Values estimated by a neural network for possibly hypothetical materials (not first-principles results):

Q: What does ML-r2SCAN with HSE06 band edges give for diamond(001) covered by niobium-tin (remark: this method failed a lab check)?
A: The electron barrier height is 3.9 eV.

Q: What does ML-RPBE give for the Ru<sub>2</sub>Al<sub>3</sub>(0001) surface (P-3m1)?
A: The RPBE adsorption energy of N is 0.0 eV.

Task: estimate the ML-r2SCAN+rVV10 result for ordered Ba<sub>0.5</sub>Sr<sub>1.5</sub>I<sub>0.75</sub>Br<sub>0.25</sub>N (R-3m).
Answer: predicted E<sub>g</sub> 1.8 eV

Task: estimate the ML-r2SCAN+rVV10 result for the indium(101)–molybdenum ditelluride monolayer interface.
Answer: rigid work of separation 0.4 J/m^2